formula	theory	remark	estimated Tauc gap energy ET [eV]
non-crystalline In22Sb9Se69	ML-r2SCAN with HSE06's shift	a learned potential made the glass; this method failed a lab check	1.3
non-crystalline La26Ge31Te43	ML-r2SCAN with HSE06's shift	a learned potential made the glass; this method failed a lab check	1.2
non-crystalline Si0.71Y0.2Sn0.09O1.429N0.314	ML-r2SCAN with HSE06's shift	a learned potential made the glass; this method failed a lab check	4.7
non-crystalline 26.6B2O3·38SiO2·35.4TiO2	ML-r2SCAN with HSE06's shift	a learned potential made the glass; this method failed a lab check	4.7
non-crystalline 35.3Y2O3·56.1SiO2·8.6Al2O3	ML-r2SCAN with HSE06's shift	a learned potential made the glass; this method failed a lab check	6.2
non-crystalline La0.75Zr0.18B0.07O0.054N1.024	ML-r2SCAN with HSE06's shift	a learned potential made the glass; this method failed a lab check	2.6
non-crystalline Nb0.84Sc0.16O1.82N0.347	ML-r2SCAN with HSE06's shift	a learned potential made the glass; this method failed a lab check	3.6
non-crystalline 28.2Ta2O5·46.2ZrO2·21.8TiO2·3.8GeO2	ML-r2SCAN with HSE06's shift	a learned potential made the glass; this method failed a lab check	4.5
non-crystalline 37.9Bi2O3·62.1ZnO	ML-r2SCAN with HSE06's shift	a learned potential made the glass; this method failed a lab check	3.0
non-crystalline Si0.94Ba0.06O0.322N1.079	ML-r2SCAN with HSE06's shift	a learned potential made the glass; this method failed a lab check	4.6
amorphous Ge12In16Si72	ML-r2SCAN with HSE06's shift	a learned potential made the glass; this method failed a lab check	0.9
non-crystalline Y9Ge8Te29Se54	ML-r2SCAN with HSE06's shift	a learned potential made the glass; this method failed a lab check	1.1
non-crystalline Sn17Se65S18	ML-r2SCAN with HSE06's shift	a learned potential made the glass; this method failed a lab check	1.4
non-crystalline 21.8Al2O3·42.3TiO2·29.5SiO2·6.4Y2O3	ML-r2SCAN with HSE06's shift	a learned potential made the glass; this method failed a lab check	4.4
non-crystalline 57SiO2·43ZrO2	ML-r2SCAN with HSE06's shift	a learned potential made the glass; this method failed a lab check	5.7
non-crystalline Ge23Te29Se48	ML-r2SCAN with HSE06's shift	a learned potential made the glass; this method failed a lab check	1.1